Rough figures, taken from calculations and perturbed at random.

System: Ga in place of Ge or Si at the interface of Ge on Si(110) (1.59×10¹⁴ per cm²); functional: approximate r²SCAN; segregation energy from bulk Si: -0.44 eV.
Checked the approximate r²SCAN energy of segregation to the interface from within Si0.75Ge0.25 for aluminum occupying germanium or silicon sites at the interface of silicon grown on (001)-oriented Si0.75Ge0.25 (1.66×10¹⁴ per cm²) (remark: the alloy is an ordered stand-in) and got about -0.04 eV.
We consider Sn in place of Ge or Si at the interface of Ge on Si(001) (0.84×10¹⁴ per cm²), for which the approximate r²SCAN segregation energy from bulk Si is about -0.05 eV.
Based on approximate r²SCAN, the energy of segregation to the interface from within In0.5Ga0.5As for interstitial Cu at the In0.5Al0.5As/In0.5Ga0.5As(001) interface (1.44×10¹⁴ per cm²) is estimated at about 0.0 eV.
Result for Be replacing Al or Ga at the interface of AlAs grown on GaAs(001) (1.56×10¹⁴ per cm²), approximate r²SCAN level, energy of segregation to the interface from within GaAs: about 0.1 eV.
Density functional theory with approximate r²SCAN puts the energy of segregation to the interface from within AlN for the AlN/GaN(0001) heterojunction with an interfacial As_N defect (0.71×10¹⁴ per cm²) at -1.5 eV.
Approximate HSE puts the energy of segregation to the interface from within In0.5Ga0.5As for the In0.5Al0.5As/In0.5Ga0.5As(001) heterojunction with an interfacial Se_As defect (1.44×10¹⁴ per cm²) at 0.05 eV.
For Te in place of As or P at the interface of In0.5Al0.5As on InP(001) (1.43×10¹⁴ per cm²), the energy of segregation to the interface from within In0.5Al0.5As at the approximate r²SCAN level of theory is about -0.1 eV.
This section concerns Te in place of Ge or Si at the interface of Ge on Si(001) (0.84×10¹⁴ per cm²), whose segregation energy from bulk Ge in approximate r²SCAN is -0.2 eV.
[approximate r²SCAN] The segregation energy from bulk Ge for zinc replacing germanium or silicon at the interface of Si0.5Ge0.5 grown on (001)-oriented germanium (0.78×10¹⁴ per cm²) (remark: the alloy is an ordered stand-in) is 0.1 eV.
Approximate r²SCAN segregation energy from bulk Ge for H as an interstitial at the interface of GaAs on Ge(001) (0.78×10¹⁴ per cm²) (remark: another sort of site lies lower): about -0.25 eV.
This section concerns an interstitial lithium impurity at the film-substrate interface of Si0.5Ge0.5 on Ge(001) (0.78×10¹⁴ per cm²) (remark: the alloy is an ordered stand-in), whose segregation energy from bulk Ge in approximate r²SCAN is about -0.02 eV.
Modelling Cl as an interstitial at the interface of Si0.5Ge0.5 on Ge(001) (1.55×10¹⁴ per cm²) (remark: the alloy is an ordered stand-in) with approximate HSE, one finds that the energy of segregation to the interface from within Si0.5Ge0.5 is about 0.01 eV.
Using approximate HSE, we find that the energy of segregation to the interface from within Si0.5Ge0.5 for O as an interstitial at the interface of Si0.5Ge0.5 on Si(110) (1.19×10¹⁴ per cm²) (remark: the alloy is an ordered stand-in) is about 0.06 eV.
The approximate HSE data give the segregation energy from bulk Ge for substitutional Be on Ge or Si sites at the Ge/Si(110) interface (1.59×10¹⁴ per cm²) as about 0.20 eV.
